ML estimates for real and hypothetical materials (not first-principles results).

We ran ML-r2SCAN+rVV10 with HSE06 band edges on Rh(001) on an Al₂O₃(112̄0) (corundum type) substrate and found that its electron barrier is 3.7 eV.
We ran ML-r2SCAN on La₂SiO₄(CH₂) (space group P1̄) and found that its static permittivity is 14.
We ran ML-r2SCAN with hybrid band edges on a film of amorphous Y₀.₉Hf₀.₁O₁.₁₃N₀.₂₈ on 4H-SiC (remark: a learned potential made the glass; this method failed a lab check) and found that its electron barrier is -0.1 eV.
We ran ML-r2SCAN+rVV10 on ML SnO in contact with In(001) and found that its unrelaxed work of separation is 0.3 J/m².
We ran ML-r2SCAN+rVV10 with HSE06 band edges on a Nb antisite on the Ag site in NbAg₃Se₂O₂ (space group Cmm2) (remark: further charges may be stable) and found that its transition level above valence band (+1/0) is 0.9 eV.
When a film of amorphous Hf₀.₉Al₀.₁O₁.₉₅ on ML MoTe₂ is calculated with ML-r2SCAN with hybrid band edges (remark: a learned potential made the glass; this method failed a lab check), the electron barrier is 1.8 eV.
When a neutral vacancy on the O sublattice in PrVGe₃MoO₁₂ (space group I4₁/amd) (O-rich conditions) is calculated with ML-r2SCAN, the defect formation energy is 3.8 eV.
When VHfCa₂O₆ (space group P2₁/c) is calculated with ML-r2SCAN+U, the mean electron mass is 1.5 m_e.